Machine-learning estimates, not calculations

Q: What does ML-r2SCAN+rVV10 give for titanium trialuminide (101) grown on indium bismuthide (001)?
A: The separation work is 1.64 J/m².

Q: What does ML-r2SCAN+rVV10 give for barium bismuthate (10-1) grown on lead fluoride (110)?
A: The separation work is 0.96 J/m².

Q: What does ML-r2SCAN+rVV10 give for W(110) on TiSi2(001) (C49 structure) (remark: this method has passed no lab check, and failed one on pairs that react)?
A: The ideal work of separation (W_sep) is 4.26 J/m².

Q: What does ML-r2SCAN+rVV10 give for F-43m BeS(111)B on P63/mmc Al5C3N(0001)?
A: The separation work is 1.58 J/m².

Q: What does ML-r2SCAN+rVV10 give for NiAl(110) on Sr-ended SrMoO3(001) (cubic perovskite structure) (remark: this method has passed no lab check, and failed one on pairs that react)?
A: The ideal work of separation (W_sep) is 1.21 J/m².

Q: What does ML-r2SCAN+rVV10 give for zirconium tritelluride (001) grown on trititanium aluminide (0001)?
A: The separation work is 1.76 J/m².

Q: What does ML-r2SCAN+rVV10 give for TiAl(101) on TaC(110) (rock salt structure) (remark: this method has passed no lab check, and failed one on pairs that react)?
A: The ideal work of separation (W_sep) is 4.37 J/m².

Q: What does ML-r2SCAN+rVV10 give for Zr-terminated calcium zirconate (010) (orthorhombic perovskite structure) covered by tin (100) (remark: this method failed a lab check: a work of adhesion's change between two substrates)?
A: The ideal work of separation (W_sep) is 0.68 J/m².